Estimated by a model fitted to DFT

- Cu3Au-type NbIr3(110)/cubic Ir(100): estimated r²SCAN+rVV10 work of separation 6 J m-2
- P42/mnm RuO2(100) on I4/mcm Hf2Si(001): estimated r²SCAN+rVV10 work of separation 5.46 J m-2
- CaCu5-type YCo5(10-10)/monoclinic InNbO4(010): estimated r²SCAN+rVV10 (remark: this method failed a lab check: work of separation) work of separation 2.4 J m-2
- orthorhombic Pd3Te2(010)/NaCl-type HoN(100): estimated r²SCAN+rVV10 (remark: this method failed a lab check: work of separation) work of separation 1.7 J m-2
- Pm-3m FeNi3(111) on F-43m AlSb(111)B: estimated r²SCAN+rVV10 (remark: this method failed a lab check: work of separation) work of separation 2.56 J m-2
- Pnma BaCu2Se2(001) on Fm-3m CeO2(111): estimated r²SCAN+rVV10 work of separation 0.84 J m-2
- cuprite Cu2O(111)/cubic KCl(100): estimated r²SCAN+rVV10 work of separation 0.56 J m-2
- hexagonal TiB2(10-11)/hexagonal Pt2B(0001): estimated r²SCAN+rVV10 work of separation 3.85 J m-2
- Pnnm InS(101) on I4/m Ba2CaWO6(101): estimated r²SCAN+rVV10 work of separation 1.2 J m-2
- cubic SrCl2(110)/monoclinic TaON(100): estimated r²SCAN+rVV10 work of separation 0.92 J m-2
- Immm Rb2PtS2(001) on I4/mmm BaO2(001): estimated r²SCAN+rVV10 work of separation 0.38 J m-2
- tetragonal Ni3P(101)/orthorhombic CaTi2O4(010): estimated r²SCAN+rVV10 work of separation 2.28 J m-2
- rhombohedral KSmS2(0001)/tetragonal BaSe3(100): estimated r²SCAN+rVV10 work of separation 0.4 J m-2
- MgSiN2(100) (β-NaFeO2 structure)/Y(0001) interface: estimated r²SCAN+rVV10 (remark: this method failed its lab check) work of separation 2.47 J m-2
- C49 ZrSi2(010)/orthorhombic ZrSi(111): estimated r²SCAN+rVV10 work of separation 2.98 J m-2
- hexagonal WSe2(0001)/rhombohedral NaTmS2(10-14): estimated r²SCAN+rVV10 work of separation 0.33 J m-2